These notes report only estimates from a machine-learned model of what the named methods would give, not calculations or measurements. Some random noise has been added.

ML-predicted r2SCAN puts the segregation energy per atom (most stable interface position minus a position inside the semiconductor) for Zr at an interstitial site at the interface of Tl on Ge(001) (remark: an idealized interface) at -1.3 eV.
In this work, the relaxed separation work (lower of the values for leaving the impurity on the film or on the substrate) for Sn(100) on YF3(010) with 9.9 atoms of Cl per square nanometre trapped beneath the film (remark: not checked against measurements) at the ML-predicted r2SCAN level is 0.1 J m⁻².
Density functional theory with ML-predicted r2SCAN puts the relaxed interfacial work of separation for Mo(110) in contact with V-terminated SrVO3(001) across an interface containing Zr at a coverage of 2/3 ML (remark: not checked against measurements) at 2.7 J m⁻².
What does ML-predicted r2SCAN+rVV10 give for the interfacial work of separation (both surfaces relaxed, impurity retained by the one that binds it more strongly) of LaScO3(001) covered first with P at a dose of 5.4e14 cm^-2 and then with RuAl(110) (remark: this method failed a lab check: a work of adhesion's change between two substrates)? 0.8 J m⁻².
Turning to a vanadium interstitial defect paired with a boron atom occupying a germanium lattice site in zinc-blende SiGe (alloy in an ordered configuration), the ML-predicted HSE06 Eb (positive means attraction) for neutral pair from neutral constituents amounts to 1.0 eV.
Within ML-predicted HSE06, the pair binding energy (neutral defects, positive if bound) for the Cr_{Si}–F_{Si} pair in Si comes to about 2.2 eV.
For reference, the ML-predicted r2SCAN work of separation after relaxation for Au(001) in contact with bixbyite-structured In2O3(110) across an interface containing an amount of C equivalent to 1.11 ML (remark: not checked against measurements) is 0.40 J m⁻².
The ML-predicted r2SCAN+rVV10 result for the interfacial work of separation (both surfaces relaxed, impurity retained by the one that binds it more strongly) of Pd(111) deposited over Mg at a coverage of 0.62 ML on MoO2(-101) (remark: this method has passed no lab check, and failed one on pairs that react) is 2.20 J m⁻².
ML-predicted r2SCAN | a single S interstitial at the plane of contact between W and Si(111) (remark: an idealized interface) | segregation energy (minimum dopant energy over interface sites minus its energy within the semiconductor) | -2.2 eV
Going by ML-predicted r2SCAN, the interfacial work of separation for Y(0001) on tetragonal zirconia-structured ZrO2(001) with F at an areal density of 14.1 nm^-2 where the two meet (remark: not checked against measurements) should be 1.14 J m⁻².
The short answer is that the ML-predicted HSE06 interstitial trapping energy for a single Fe interstitial held at a complex of one vacancy and two Si on adjoining lattice sites in diamond-cubic Ge (Fd3̄m) (remark: all defects neutral) is 3.8 eV.
For the Ir(111)/Pd2Si(11-21) stack with 3.8 atoms/nm² of Zr between the layers (remark: not checked against measurements), the work of separation after relaxation expected from ML-predicted r2SCAN is about 2.9 J m⁻².
Within ML-predicted HSE06, the total binding energy (neutral cluster relative to all its separate neutral parts, positive if bound) for a vacant site bordered by two N and one Sn in substitutional positions in α-germanium comes to 3.90 eV.
